Calculated results with some random noise added

4H-SiC, silicon antisite on the carbon site paired with fluorine replacing carbon | approximate DFT-HSE06 | (+/0) defect level below the bottom of the conduction band: 0 eV
HfZrO4 in Pc, Sr on Hf's site next to W on Hf's site, an ordered alloy | approximate DFT-HSE06 (remark: some electrons of Sr_Hf–W_Hf(-5) may be the host's own; Sr_Hf–W_Hf(-5) may not be converged; some electrons of Sr_Hf–W_Hf(-6) may be the host's own; Sr_Hf–W_Hf(-6) may not be converged) | (5−/6−) defect level below the bottom of the conduction band: 0.79 eV
β-Si3N4, silicon antisite on the nitrogen site paired with phosphorus replacing silicon | approximate DFT-HSE06 (remark: some electrons of P_Si–Si_N(-3) may be the host's own; some electrons of P_Si–Si_N(-4) may be the host's own; P_Si–Si_N(-4) may not be converged; P_Si–Si_N can rearrange into a lower defect; the host may rearrange around P_Si–Si_N(-4)) | (3−/4−) defect level below the bottom of the conduction band: 0.42 eV
m-HfO2, carbon replacing oxygen | approximate DFT-HSE06 | (4+/3+) defect level below the bottom of the conduction band: 2.69 eV
sapphire (Al2O3), aluminum vacancy paired with fluorine replacing oxygen | approximate DFT-HSE06 (remark: the host may rearrange around F_O–v_Al(+2); the host may rearrange around F_O–v_Al(+1)) | (2+/+) defect level below the bottom of the conduction band: 7.7 eV
bixbyite In2O3 in Ia-3, Zn on In's site next to interstitial F | approximate DFT-HSE06 (remark: Zn_In–F_i(0) can rearrange into a lower defect; the host may rearrange around Zn_In–F_i(0); Zn_In–F_i can rearrange into a lower defect) | (0/−) defect level below the bottom of the conduction band: 1.61 eV
α-quartz SiO2 in P3221, interstitial sodium atom paired with tin replacing silicon | approximate DFT-HSE06 | (+/0) defect level below the bottom of the conduction band: 3.05 eV
Si, substitutional indium paired with substitutional gallium | approximate DFT-HSE06 | (0/−) defect level below the bottom of the conduction band: 0.47 eV